Learned estimates of DFT results for materials that may not exist.

crystal  method  remark  result
Fm-3m Mg₂Si(110)/Pna2₁ LiB₃O₅(210) heterointerface, coincidence cell 2  ML-r²SCAN+rVV10 with HSE06 band edges  -  conduction band lineup (Mg₂Si measured from LiB₃O₅) -2.4 eV
F-43m GaSb(110)/Pmc2₁ AlGaN₂(100) [wurtzite (11-20)] heterointerface  ML-r²SCAN+rVV10 with HSE06 band edges  -  conduction band lineup (GaSb measured from AlGaN₂) -1.4 eV
F-43m GaAs(111)B/R-3 La₄Ti₃O₁₂(10-14) heterointerface  ML-r²SCAN+rVV10 with HSE06 band edges  -  conduction band lineup (GaAs measured from La₄Ti₃O₁₂) 0.0 eV
Pna2₁ ZnGeN₂(010)/R-3m KErTe₂(10-14) heterointerface  ML-r²SCAN+rVV10 with HSE06 band edges  4f levels left out  conduction band lineup (ZnGeN₂ measured from KErTe₂) 0.1 eV
Fm-3m NaCl(100) on R-3m Bi2Te3(0001)  ML-r²SCAN+rVV10 with HSE06 band edges  -  conduction band lineup (NaCl measured from Bi₂Te₃) 4.1 eV
F-43m CdTe(110)/Fd-3m Ge(110) heterointerface, coincidence cell 2  ML-r²SCAN+rVV10 with HSE06 band edges  -  conduction band lineup (CdTe measured from Ge) -0.5 eV
Fm-3m LiCl(100) on Fd-3m C(111)  ML-r²SCAN+rVV10 with HSE06 band edges  -  conduction band lineup (LiCl measured from C) 1.2 eV
Pm-3m SrZrO₃(110)/P6₃/mmc MoTe₂(0001) heterointerface  ML-r²SCAN+rVV10 with HSE06 band edges  -  conduction band lineup (SrZrO₃ measured from MoTe₂) 1.7 eV
Fm-3m MgO(100)/P-3m1 Pd₃P₂S₈(0001) heterointerface  ML-r²SCAN+rVV10 with HSE06 band edges  -  conduction band lineup (MgO measured from Pd₃P₂S₈) 4.9 eV
F-43m GaSb(110)/C2/m SrBi₂O₄(100) heterointerface  ML-r²SCAN+rVV10 with HSE06 band edges  -  conduction band lineup (GaSb measured from SrBi₂O₄) -0.5 eV
C2/c Bi₂Ti₄O₁₁(201)/Fd-3m Si(110) heterointerface  ML-r²SCAN+rVV10 with HSE06 band edges  -  conduction band lineup (Bi₂Ti₄O₁₁ measured from Si) -0.1 eV
P-3m1 MgCl₂(0001)/Pm-3m ScF₃(110) heterointerface  ML-r²SCAN+rVV10 with HSE06 band edges  -  conduction band lineup (MgCl₂ measured from ScF₃) 1.5 eV
C2/c Y2SiO5(10-1) on Fm-3m LuN(100), fit 2  ML-r²SCAN+rVV10 with HSE06 band edges  -  conduction band lineup (Y₂SiO₅ measured from LuN) 2.0 eV
P-4m2 InGaAs₂(100) [zincblende (110)]/P2₁/c SrBiO₃(10-1) heterointerface  ML-r²SCAN+rVV10 with HSE06 band edges  -  conduction band lineup (InGaAs₂ measured from SrBiO₃) 0.2 eV
I4₁/amd TiO₂(101)/P3₂21 SiO₂(01-11) heterointerface, coincidence cell 2  ML-r²SCAN+rVV10 with HSE06 band edges  -  conduction band lineup (TiO₂ measured from SiO₂) -3.9 eV
P-4m2 AlGaAs₂(100) [zincblende (110)]/Pnma NaMgF₃(001) heterointerface  ML-r²SCAN+rVV10 with HSE06 band edges  -  conduction band lineup (AlGaAs₂ measured from NaMgF₃) -1.3 eV
Pm-3m BaZrO₃(110)/P6₃/mmc LiO(0001) heterointerface  ML-r²SCAN+rVV10 with HSE06 band edges  -  conduction band lineup (BaZrO₃ measured from LiO) -0.7 eV
F-43m InP(100)/R-3m RbHoSe₂(10-14) heterointerface  ML-r²SCAN+rVV10 with HSE06 band edges  4f levels left out  conduction band lineup (InP measured from RbHoSe₂) -0.5 eV
Pca2₁ PtGeSe(010)/Fm-3m SnTe(100) heterointerface  ML-r²SCAN+rVV10 with HSE06 band edges  -  conduction band lineup (PtGeSe measured from SnTe) -0.2 eV
Fm-3m BaO(100) on Pm-3m CsBr(100)  ML-r²SCAN+rVV10 with HSE06 band edges  -  conduction band lineup (BaO measured from CsBr) 0.0 eV
Pnma BaSi2O5(100) on P4/nmm TmOI(001)  ML-r²SCAN+rVV10 with HSE06 band edges  4f levels left out  conduction band lineup (BaSi₂O₅ measured from TmOI) 3.3 eV
P6₃/mmc GaS(0001)/I4₁/a BaMoO₄(101) heterointerface  ML-r²SCAN+rVV10 with HSE06 band edges  -  conduction band lineup (GaS measured from BaMoO₄) -2.6 eV
P4₁2₁2 TeO₂(110)/Fm-3m PbF₂(111) heterointerface  ML-r²SCAN+rVV10 with HSE06 band edges  -  conduction band lineup (TeO₂ measured from PbF₂) -0.4 eV
P6₃mc CdS(11-20)/R-3m TlBiS₂(0001) heterointerface  ML-r²SCAN+rVV10 with HSE06 band edges  -  conduction band lineup (CdS measured from TlBiS₂) 0.1 eV